## ZrScPt2Ga2 (space group P-3m1)
ML-DFT (r2SCAN) results
ΔE_f: -1.1 eV per atom